The point defect Sn_In in rhombohedral As1 In1 Se1 Zn1 [R3m] was studied in ML-hybrid DFT (HSE06) (remark: further charges may be stable), where its E(+/0) - E_VBM equals 1.05 eV. Within ML-hybrid DFT (HSE06), Bi on Ge's site in CuInGeSe4 [I-4] (remark: further charges may be stable) is found to have an E(+/0) - E_VBM of 0.72 eV. Within ML-r2SCAN+rVV10 with HSE06 band edges, U vacancy in KAgUSe3 [Cmcm] (remark: further charges may be stable) is found to have an E(+/0) - E_VBM of 0.43 eV. Within ML-r2SCAN with HSE06 band edges, Fe on Zn's site in CuZn2GaSe4 [I-42m] (remark: further charges may be stable) is found to have an E(+/0) - E_VBM of 0.39 eV. Within ML-r2SCAN with HSE06 band edges, Na on Si's site in MnAlSi [I4mm] (remark: further charges may be stable) is found to have an E(+/0) - E_VBM of 0.17 eV. La on Hg's site in HgIn4As4Se [R3m] was studied in ML-r2SCAN+rVV10 with HSE06 band edges (remark: further charges may be stable), where its E(+/0) - E_VBM equals 0.28 eV. Within ML-r2SCAN with HSE06 band edges, the point defect Nb_i in orthorhombic In2 N5 Nb1 Zn2 [Pna21] (remark: further charges may be stable) is found to have an E(+/0) - E_VBM of 2.24 eV. Within ML-DD-RSH-CAM, the point defect O_P in hexagonal In1 P1 [P63mc] (remark: further charges may be stable) is found to have an E(+/0) - E_VBM of 1.17 eV.